Read every value below as a machine-learned estimate of what the stated method would give, not as a calculation or measurement. Some random noise has been added.

ML-predicted DFT-HSE06 puts the binding energy E_b for neutral pair from neutral constituents (> 0 is attractive) for an Al-for-Ge substitution adjacent to the Cr interstitial in zincblende SiGe (alloy with ordered site occupancy) at 1.3 eV.
At the ML-predicted DFT-HSE06 level, the binding energy (positive if they attract) (between neutral defects) for the Co_Ge–Li_Ge center in Ge (germanium) is 0.7 eV.
What does ML-predicted DFT-HSE06 give for the pair binding energy (neutral pair from neutral constituents, positive = bound) of a complex of O at the Si position and O at the Si position in zinc-blende SiGe (F-43m, alloy in an ordered configuration)? 1.2 eV.
The binding energy of the added interstitial for the Zn2V cluster in α-Ge after capturing interstitial Hf (remark: all defects neutral), according to ML-predicted DFT-HSE06, is 2.4 eV.
Checked the ML-predicted DFT-HSE06 binding energy (positive if they attract) (between neutral defects) for interstitial Ni next to interstitial Ag (Ni_i–Ag_i) in elemental silicon-I and got 0.6 eV.
Using ML-predicted DFT-HSE06, we find that the Eb (energy released on pairing) for neutral pair from neutral constituents for a Fe–Cr defect pair (Fe_Si–Cr_Si) in zinc blende Si0.5Ge0.5 (compositionally ordered alloy) is about 0.30 eV.
ML-predicted DFT-HSE06 predicts the pairing energy for neutral pair from neutral constituents (isolated defects minus complex) for an Ag–Nb defect pair (Ag_Si–Nb_i) in diamond cubic elemental silicon (Fd-3m, #227) to be 2.34 eV.
ML-predicted DFT-HSE06 predicts the association energy (positive if bound) for neutral pair from neutral constituents for Cr on Si's site next to interstitial B in zinc-blende SiGe (F-43m, an ordered alloy) to be 3.0 eV.
The table lists the ML-predicted DFT-HSE06 sequential binding energy (energy with which the preformed neutral cluster holds one further neutral interstitial) for an extra Hf atom between lattice sites attached to the dopant-decorated vacancy Te4V in germanium as about 1.2 eV.
If ML-predicted DFT-HSE06 is used for a complex of a substitutional La dopant and a substitutional Ta dopant in Si, the resulting complex binding energy (neutral pair from neutral constituents, isolated defects minus complex) is 3.9 eV.
The binding energy E_b (energy released on pairing) for neutral pair from neutral constituents for Pt_Si-Sr_Si in zincblende SiGe (modeled as an ordered alloy), according to ML-predicted DFT-HSE06, is 0.98 eV.
For a single Be4V defect in diamond-cubic germanium (Fd3̄m) with N at an interstitial site attached (remark: all defects neutral), ML-predicted DFT-HSE06 gives the stepwise interstitial binding energy as about 4.9 eV.
The ML-predicted DFT-HSE06 number for the binding energy (positive if they attract) (between neutral defects) of the Cd-In pair (Cd_Ge–In_Ge) in zinc-blende Si₀.₅Ge₀.₅ (an ordered alloy) is about 0.15 eV.
[ML-predicted DFT-HSE06] The incremental interstitial binding energy for an extra Hf atom between lattice sites bound to a single BV defect in Ge (remark: all defects neutral) is 4.3 eV.
ML-predicted DFT-HSE06 attachment energy (one extra neutral interstitial joining a neutral cluster, positive if bound) for the Cl_i defect held at the vacancy-dopant cluster Sb4V in diamond cubic Si (Fd3̄m): about 1.01 eV.
Here the association energy (positive = bound) for neutral pair from neutral constituents for a Hf–Hf defect pair (Hfᵢ–Hfᵢ) in Ge is given by ML-predicted DFT-HSE06 as 1.7 eV.
For the Na-Y pair (Na_i–Y_Si) in Si, the ML-predicted DFT-HSE06 binding energy (positive if they attract) (between neutral defects) is 2.05 eV.
